Estimated by a model fitted to DFT

Crystal & Symmetry & Case & Functional & Remark & Result \\
\hline
wurtzite gallium mononitride & P6$_3$mc, hexagonal & pair made of a Fe dopant on a Ga site and interstitial Ni & ML-estimated hybrid DFT (HSE06) & - & association energy (positive if bound) for Fermi energy at mid-gap 0.48 eV \\
wurtzite AlN & P63mc & S on N's site next to interstitial Li & estimated hybrid DFT (HSE06) & shallow levels aren't counted & (1+/0) thermodynamic transition level above the valence band edge 4.73 eV \\
diamond cubic Si & Fd-3m & P on Si's site next to interstitial H & ML-hybrid DFT (HSE06) & shallow levels aren't counted & (2+/0) thermodynamic transition level above the valence band edge 0.08 eV \\
α-aluminum(III) oxide & - & pair made of a Cu dopant on an Al site and a Ga dopant on an O site & ML-estimated hybrid DFT (HSE06) & - & association energy (positive if bound) for Cu$_{Al}$′′ + Ga$_{O}$′ ⇌ (Cu$_{Al}$–Ga$_{O}$)′′′ -0.22 eV \\
alpha-quartz SiO2 & P3221 & C on O's site next to interstitial Li & ML-estimated hybrid DFT (HSE06) & - & association energy (positive if bound) for C$_{O}$′ + Li$_{i}^{•}$ ⇌ (C$_{O}$–Li$_{i}$)$^{×}$ 1.79 eV \\
monoclinic hafnium(IV) oxide & P2$_1$/c, monoclinic & pair made of a N dopant on an O site and a P dopant on a Hf site & ML-hybrid DFT (HSE06) & shallow levels aren't counted & (6+/5+) thermodynamic transition level above the valence band edge 0.34 eV \\
molybdenite (moly disulfide) & P6$_3$/mmc, hexagonal & pair made of a Fe dopant on a Mo site and a Sr dopant on a Mo site & ML-predicted hybrid DFT (HSE06) & shallow levels aren't counted & (1−/2−) thermodynamic transition level above the valence band edge 0.79 eV \\
4H-carborundum & P6$_3$mc, hexagonal & pair made of a Ge dopant on a Si site and interstitial Li & ML-predicted hybrid DFT (HSE06) & - & association energy (positive if bound) for Ge$_{Si}^{×}$ + Li$_{i}^{•}$ ⇌ (Ge$_{Si}$–Li$_{i}$)$^{•}$ 0.12 eV \\
monoclinic zirconium(IV) oxide & P2$_1$/c, monoclinic & pair made of a Ba dopant on a Zr site and interstitial H & ML-estimated hybrid DFT (HSE06) & - & association energy (positive if bound) for Ba$_{Zr}^{•}$ + H$_{i}^{•}$ ⇌ (Ba$_{Zr}$–H$_{i}$)$^{••}$ 0.25 eV \\
zinc-blende Si$_{0.5}$Ge$_{0.5}$ & F$\bar{4}$3m, cubic & pair made of a Bi dopant on a Ge site and a N dopant on a Si site, an ordered alloy & ML-hybrid DFT (HSE06) & - & association energy (positive if bound) for Fermi energy at the conduction band edge 1.31 eV \\
cubic calcium difluoride & - & pair made of a Ga dopant on a Ca site and a Ga dopant on a F site & ML-hybrid DFT (HSE06) & - & association energy (positive if bound) for Ga$_{Ca}$′′ + Ga$_{F}$′ ⇌ (Ga$_{Ca}$–Ga$_{F}$)′′′ 0.89 eV \\
fluorite-type nickel disilicide & - & F$_{i}$ diffusion & surrogate DFT (r2SCAN) & - & migration barrier 0.74 eV \\
wurtzite zinc monoxide & P6$_3$mc, hexagonal & pair made of a Sn dopant on a Zn site and a Zn self-interstitial & ML-estimated hybrid DFT (HSE06) & - & association energy (positive if bound) for neutral pair from neutral constituents 0.05 eV \\
zinc-blende gallium monophosphide & - & Ni$_{i}$ diffusion, charge state +1 & surrogate hybrid DFT (HSE06) & - & migration barrier 0.37 eV \\
zinc-blende ZnTe & - & He$_{i}$ diffusion, charge state +2 & estimated DFT (r2SCAN) & - & migration barrier 0.74 eV \\
HfZrO4 & Pc & N on O's site next to P on Hf's site, an ordered alloy & estimated hybrid DFT (HSE06) & - & association energy (positive if bound) for Fermi level at the host's own trapped hole's level 1.13 eV \\
wurtzite beryllium monoxide & - & pair made of an Ag dopant on a Be site and interstitial C & surrogate hybrid DFT (HSE06) & - & association energy (positive if bound) for Ag$_{Be}$′ + C$_{i}^{••}$ ⇌ (Ag$_{Be}$–C$_{i}$)$^{•}$ 2.63 eV \\
tetragonal rutile tin(IV) oxide & - & pair made of a Ge dopant on a Sn site and a Nb dopant on a Sn site & estimated hybrid DFT (HSE06) & shallow levels aren't counted & (2+/1+) thermodynamic transition level above the valence band edge 0.06 eV \\
2H-tungsten(IV) sulfide & P6$_3$/mmc, hexagonal & pair made of a Cl dopant on a S site and a Se dopant on a S site & ML-estimated hybrid DFT (HSE06) & - & association energy (positive if bound) for neutral pair from neutral constituents -0.04 eV \\
cubic yttrium sesquioxide & - & pair made of a Hf dopant on an Y site and a Sb dopant on an Y site & ML-hybrid DFT (HSE06) & - & association energy (positive if bound) for neutral pair from neutral constituents 0.81 eV \\
anatase TiO2 & I41/amd & Sc on Ti's site next to interstitial Ni & surrogate hybrid DFT (HSE06) & shallow levels aren't counted & (2+/1+) thermodynamic transition level above the valence band edge 0.68 eV \\
monoclinic gallium sesquioxide & - & pair made of a C dopant on an O site and a Sr dopant on a Ga site & ML-hybrid DFT (HSE06) & shallow levels aren't counted & (1+/0) thermodynamic transition level above the valence band edge 2.94 eV \\
tetragonal hafnium(IV) silicate & I4$_1$/amd, tetragonal & pair made of a Cu dopant on a Hf site and a vacant Hf site & surrogate hybrid DFT (HSE06) & - & association energy (positive if bound) for Cu$_{Hf}$′ + Va$_{Hf}^{×}$ ⇌ (Cu$_{Hf}$–Va$_{Hf}$)′ 1.26 eV \\
CuAu-type In$_{0.5}$Ga$_{0.5}$As & - & pair made of a Be dopant on a Ga site and a Cu dopant on an In site, an ordered alloy & ML-estimated hybrid DFT (HSE06) & - & association energy (positive if bound) for neutral pair from neutral constituents 0.09 eV \\
beta-trisilicon tetranitride & P6$_3$/m, hexagonal & pair made of a Sn dopant on a Si site and interstitial Fe & ML-estimated hybrid DFT (HSE06) & shallow levels aren't counted & (1−/2−) thermodynamic transition level below the conduction band edge 1.39 eV \\
diamond-cubic germanium & Fd$\bar{3}$m, cubic & pair made of interstitial F and interstitial Na & estimated hybrid DFT (HSE06) & - & association energy (positive if bound) for Fermi energy at the conduction band edge 0.53 eV \\